Machine-learning estimates, not calculations

Within ML-predicted r2SCAN+rVV10, the NbFeSb (110)/GaSb (110) interface is found to have an interface separation energy of 2.41 J/m².
Within ML-predicted r2SCAN+rVV10, the Sb (0001)/NbAu2 (10-11) interface is found to have an interface separation energy of 1.35 J/m².
P63/mcm Nb5N6(10-10) on I4/mcm Nb5Si3(100) was studied in ML-predicted r2SCAN+rVV10, where its interface separation energy equals 4.4 J/m².
P63/mmc Tc(0001) on R-3m Cs2O(0001) was studied in ML-predicted r2SCAN+rVV10 (remark: this method failed a lab check: work of separation), where its interface separation energy equals 0.61 J/m².
the Pt (110)/Mg2GeO4 (110) interface was studied in ML-predicted r2SCAN+rVV10 (remark: this method failed a lab check: work of separation), where its interface separation energy equals 2.08 J/m².
the K2Se (110)/Xe (110) interface was studied in ML-predicted r2SCAN+rVV10, where its interface separation energy equals 0.13 J/m².
Within ML-predicted r2SCAN+rVV10, P63/mmc Ti(0001) on Pmmn CuTe(001) is found to have an interface separation energy of 2.1 J/m².
Im-3m K(110) on Immm LiC(101) was studied in ML-predicted r2SCAN+rVV10 (remark: this method failed a lab check: work of separation), where its interface separation energy equals 0.42 J/m².
Pm-3m YPd3(100) on P63/mmc PtSb(10-10) was studied in ML-predicted r2SCAN+rVV10, where its interface separation energy equals 2.35 J/m².
the Na (110)/cubic C (100) interface was studied in ML-predicted r2SCAN+rVV10 (remark: this method failed a lab check: work of separation), where its interface separation energy equals 1.48 J/m².
Within ML-predicted r2SCAN+rVV10, the Hf (10-11)/AgAlO2 (10-10) interface (remark: this method failed a lab check: work of separation) is found to have an interface separation energy of 3.6 J/m².
the TaN (10-10) (P-62m)/Pt (100) interface was studied in ML-predicted r2SCAN+rVV10, where its interface separation energy equals 4.55 J/m².
Within ML-predicted r2SCAN+rVV10, Fm-3m La(110) on P63/mmc Ti2GaC(0001) is found to have an interface separation energy of 2.63 J/m².
Within ML-predicted r2SCAN+rVV10, the La (111)/NiSi2 (111) interface (remark: this method has passed no lab check, and failed one on pairs that react) is found to have a work of interfacial separation per unit area of 2.79 J/m².
the NiSb2 (010)/Cu3Al (001) interface was studied in ML-predicted r2SCAN+rVV10, where its interface separation energy equals 1.63 J/m².
the K (110)/IrO2 (110) interface was studied in ML-predicted r2SCAN+rVV10 (remark: this method has passed no lab check, and failed one on pairs that react), where its work of interfacial separation per unit area equals 1.7 J/m².
Within ML-predicted r2SCAN+rVV10, the Sc (0001)/WB (112) interface (remark: this method has passed no lab check, and failed one on pairs that react) is found to have a work of interfacial separation per unit area of 4.08 J/m².
Within ML-predicted r2SCAN+rVV10, the Nb2B3 (010)/HfH2 (101) interface is found to have an interface separation energy of 3.08 J/m².
the trigonal La2O3 (01-11)/Nd2O3 (01-11) interface was studied in ML-predicted r2SCAN+rVV10, where its interface separation energy equals 2 J/m².
Within ML-predicted r2SCAN+rVV10, Fm-3m Cu(111) on Fm-3m NaBr(110) (remark: this method failed a lab check: work of separation) is found to have an interface separation energy of 0.47 J/m².
Within ML-predicted r2SCAN+rVV10, the ThN (100)/InS (100) interface (remark: this method failed a lab check: work of separation) is found to have an interface separation energy of 1.81 J/m².
the Ge (110)/rhombohedral InSe (0001) interface was studied in ML-predicted r2SCAN+rVV10, where its interface separation energy equals 0.26 J/m².
Within ML-predicted r2SCAN+rVV10, the Au (110)/Cu2ZnSiTe4 (110) interface (remark: this method failed a lab check: work of separation) is found to have an interface separation energy of 1.1 J/m².
P21212 Pd7Se4(010) on P2/c ScNbO4(010) was studied in ML-predicted r2SCAN+rVV10 (remark: this method failed a lab check: work of separation), where its interface separation energy equals 0.76 J/m².
Pnma Sb2S3(100) on F-43m BeTe(110) was studied in ML-predicted r2SCAN+rVV10, where its interface separation energy equals 0.33 J/m².
the TiAl (001)/MoC (10-10) interface was studied in ML-predicted r2SCAN+rVV10, where its interface separation energy equals 6.96 J/m².
Within ML-predicted r2SCAN+rVV10, the Sc (0001)/TaC (110) interface (remark: this method has passed no lab check, and failed one on pairs that react) is found to have a work of interfacial separation per unit area of 5.03 J/m².
Within ML-predicted r2SCAN+rVV10, the MoP2 (010)/HfC (100) interface is found to have an interface separation energy of 1.86 J/m².
Within ML-predicted r2SCAN+rVV10, Be(0001) on B-ended ScB2(11−21) (aluminium diboride structure) (remark: this method has passed no lab check, and failed one on pairs that react) is found to have a work of interfacial separation per unit area of 3.71 J/m².
the Zr (0001)/BaZrO3 (110) interface was studied in ML-predicted r2SCAN+rVV10 (remark: this method failed a lab check: work of separation), where its interface separation energy equals 2.05 J/m².
the Ti5Si3 (0001)/V2O5 (001) interface was studied in ML-predicted r2SCAN+rVV10 (remark: this method failed a lab check: work of separation), where its interface separation energy equals 4.4 J/m².
the CuAl2 (211)/HfSiS (001) interface was studied in ML-predicted r2SCAN+rVV10, where its interface separation energy equals 0.73 J/m².